Estimates, from a fitted model

# ML-estimated energy gap [electron volts]
CsNH·H2N: 3.93
In2.97Ga0.03CuSb2Te2: 0.54
niobium thallium oxide Nb<sub>2</sub>Tl<sub>4</sub>O<sub>11</sub>: 2.45
Cu<sub>2.05</sub>Mn<sub>0.98</sub>Sb<sub>0.891</sub>Bi<sub>0.099</sub>Se<sub>4</sub>: 1.14
copper cobalt oxide Cu<sub>0.96</sub>Co<sub>0.04</sub>O: 1.42
lutetium thulium vanadium oxide Lu<sub>0.2</sub>Tm<sub>0.8</sub>VO<sub>4</sub>: 3.67
monoclinic gadolinium magnesium hafnium oxide Gd<sub>2</sub>MgHfO<sub>6</sub> (P2<sub>1</sub>/c, No. 14): 5.84
Na0.97K0.03CrTe2: 0.60
Zn1.007Se0.8977Te0.0473Sb0.049: 2.25
Cs<sub>2</sub>CaP<sub>2</sub>O<sub>7</sub>: 7.13
indium gallium phosphide In<sub>0.06</sub>Ga<sub>0.94</sub>P: 2.24
lithium rubidium arsenide Li<sub>2</sub>RbAs: 1.40
potassium phosphide K<sub>2</sub>P<sub>3</sub>: 1.36
strontium lanthanum nickel oxide SrLa<sub>2</sub>NiO<sub>5</sub>: 2.48
Bi<sub>2</sub>MgF<sub>11.4</sub>I<sub>0.6</sub>: 4.35
YPSe<sub>3</sub>S<sub>0.8</sub>N<sub>0.2</sub>: 2.05
thulium indium tin sulfide Tm<sub>2</sub>In<sub>4</sub>SnS<sub>10</sub>: 1.66
europium iron sulfide Eu<sub>0.54</sub>Fe<sub>0.46</sub>S: 1.01
BaSiAg<sub>2</sub>Se<sub>4</sub>: 1.79
Nd<sub>2</sub>Ge<sub>2</sub>O<sub>7</sub> (neodymium pyrogermanate): 4.87
In<sub>0.16</sub>Sb<sub>1.84</sub>Te<sub>3</sub>: 0.34
LiGa3Te5: 1.65
Sr<sub>4</sub>Ge<sub>3</sub>S<sub>9</sub>Cl<sub>2</sub>: 2.92
hexagonal Al<sub>2</sub>Ag<sub>2</sub>Bi<sub>2</sub>S<sub>3</sub>Cl<sub>7.96</sub>F<sub>0.04</sub> (P-62c, No. 190): 2.19